Values estimated by a neural network (not first-principles results).

Compound & Symmetry & System & Theory & Remark & E$_{vac}$ − E$_{VBM}$ [eV] \\
\hline
La$_3$Ta$_2$N$_5$O$_2$ & I4/mmm, #139 & (301) slab, from the bulk band edges & ML-HSE06 & - & 4.41 \\
RbCa23BiZr3O32 & Amm2 & (010) surface, from the bulk band edges & ML-HSE06 & - & 5.12 \\
Pr$_2$Ti$_3$O$_9$ & Pnma, #62 & (210) slab, from the bulk band edges & ML-HSE06 & 4f levels left out & 7.12 \\
C$_8$H$_{15}$NO$_2$ & P$\bar{1}$, #2 & (101) slab, from the bulk band edges & ML-r2SCAN & - & 5.87 \\
NaZnInF$_4$ & P2$_1$/m, #11 & (100) slab, from the bulk band edges & ML-r2SCAN & - & 5.37 \\
Sr2Mg2P2O & I4/mmm & (103) surface, from the bulk band edges & ML-HSE06 & - & 3.48 \\
Si$_2$As$_2$O$_7$ & C2/m, #12 & (010) slab, from the bulk band edges & ML-HSE06 & - & 7.06 \\
Mg$_2$Zn$_2$TeSe$_3$ & C2, #5 & (30$\bar{1}$) slab, from the bulk band edges & ML-HSE06 & - & 6.35 \\